Estimates for ideal, clean interfaces

* cubic ScNi2(100) covered by cubic Yb(111): ML-predicted r²SCAN+rVV10 work of separation 2.5 J/m²
* Fm-3m CoSi2(110) on Fd-3m La2Zr2O7(110): ML-predicted r²SCAN+rVV10 (remark: this method failed a lab check: work of separation) work of separation 1.1 J/m²
* rhombohedral GaF3(01-12) covered by cubic Bi12GeO20(100): ML-predicted r²SCAN+rVV10 work of separation 1.2 J/m²
* interface between Ga(010) and MgSiN2(100): ML-predicted r²SCAN+rVV10 (remark: this method failed its lab check) work of separation 1.9 J/m²